Estimated by a model fitted to DFT

When a film of V$_3$Sb(110) on BAs(110) is calculated with ML-predicted r2SCAN+rVV10 (remark: this method failed a lab check: work of separation), the work of separation per unit area is 4.47 J/m^2.
When a film of Th(111) on VRh$_3$(111) is calculated with ML-predicted r2SCAN+rVV10, the work of separation per unit area is 4.11 J/m^2.
When a Na(110)/BeO(10−10) (wurtzite structure) stack is calculated with ML-predicted r2SCAN+rVV10 (remark: this method failed a lab check: a work of adhesion's change between two substrates), the interface separation energy is 0.39 J/m^2.
When a film of Ag(111) on Li$_2$Se(111) is calculated with ML-predicted r2SCAN+rVV10 (remark: this method failed a lab check: work of separation), the work of separation per unit area is 0.57 J/m^2.